{"formula": "Ca3Pd2Sb2", "sg": "Pbcm, no. 57", "xc": "ML-r2SCAN", "shear modulus [GPa]": 29.1}
{"formula": "Al–Si amorphous alloy (66 at.% Al and 34 at.% Si)", "xc": "ML-r2SCAN", "remark": "a learned potential made the glass", "density [g/cm³]": 3.39}
{"formula": "Ta5MoTe4", "sg": "Cmmm, no. 65", "xc": "ML-LDA", "bulk modulus [GPa]": 70}
{"formula": "W(110) on Bi2O3(010) (bismite structure)", "xc": "ML-r2SCAN+rVV10 with HSE06 band edges", "electron barrier [eV]": 1.04}
{"formula": "amorphous Sb oxynitride with 56% N", "xc": "ML-r2SCAN+rVV10", "remark": "a learned potential made the glass", "formation energy [eV/atom]": -0.67}
{"formula": "GaCu3", "sg": "Imm2, no. 44", "case": "(110)-oriented surface", "xc": "ML-r2SCAN", "surface energy [J/m²]": 1.35}
{"formula": "elemental ruthenium (Ru)", "sg": "P63/mmc, no. 194", "case": "phosphorus dissolved at low concentration", "xc": "ML-r2SCAN", "heat of solution from its element [eV]": 0.13}
{"formula": "Ti2VSn6", "sg": "C222, no. 21", "xc": "ML-r2SCAN", "shear modulus [GPa]": 64}
{"formula": "cubic InAs(110)/tetragonal Ca4Sb2O(001) heterointerface", "xc": "ML-r2SCAN+rVV10 with HSE06 band edges", "valence offset (film less substrate) [eV]": -0.33}
{"formula": "LaSb3Se6", "sg": "P21/m, no. 11", "case": "neutral V_La, La-rich regime", "xc": "ML-r2SCAN+rVV10", "defect formation energy [eV]": 7.04}
{"formula": "elemental antimony (Sb)", "sg": "R-3m, no. 166", "case": "silicon dissolved at low concentration", "xc": "ML-r2SCAN+rVV10", "heat of solution from its element [eV]": 0.69}
{"formula": "PuThB2", "sg": "Pnma, no. 62", "case": "(101)-oriented surface", "xc": "ML-r2SCAN", "adsorption energy of O by r2SCAN [eV]": -3.07}
{"formula": "Rh2CaRuSi", "sg": "P4/nmm, no. 129", "xc": "ML-r2SCAN", "shear modulus [GPa]": 62}
{"formula": "Eu4ZrC3P2", "sg": "C2", "case": "(102) surface", "xc": "ML-r2SCAN", "adsorption energy of OOH by r2SCAN [eV]": 1.75}
{"formula": "Ni(111)/corundum-structured In2O3(0001) interface", "xc": "ML-r2SCAN+rVV10", "remark": "this method failed a lab check", "work of separation [J/m²]": 1.47}
{"formula": "orthorhombic BaTiO3(010)/tetragonal CdSnAs2(100) interface", "xc": "ML-r2SCAN+rVV10", "remark": "this method failed a lab check", "work of separation [J/m²]": 0.62}